Approximate values from a learned model for materials that may not exist:

When the CdZnTe2 (110)/MoN interface is calculated with ML-r²SCAN with HSE06 band edges (remark: this method failed a lab check), the electron Schottky barrier is 0.62 eV.
We ran ML-r²SCAN with HSE06 band edges on the GaAs (100)/NbNi3 interface (remark: this method failed a lab check) and found that its electron Schottky barrier is 0.67 eV.
When V3Pt on 3C-SiC(001) is calculated with ML-r²SCAN with HSE06 band edges (remark: this method failed a lab check), the electron Schottky barrier is 0.42 eV.
When the GaN (000-1)/AgZn interface is calculated with ML-r²SCAN with HSE06 band edges (remark: this method failed a lab check), the electron Schottky barrier is 1.95 eV.
We ran ML-r²SCAN with HSE06 band edges on the 3C-SiC (110)/TiCu2Al interface (remark: this method failed a lab check) and found that its electron Schottky barrier is 0.50 eV.
When the AlSb (001)/NbIr3 interface is calculated with ML-r²SCAN with HSE06 band edges (remark: this method failed a lab check), the electron Schottky barrier is 1.08 eV.
When the SiGe (110)/HfMo2 interface is calculated with ML-r²SCAN with HSE06 band edges (remark: this method failed a lab check), the electron Schottky barrier is 0.54 eV.
We ran ML-r²SCAN with HSE06 band edges on the 3C-SiC (100)/Au2Pb interface (remark: this method failed a lab check) and found that its electron Schottky barrier is 0.42 eV.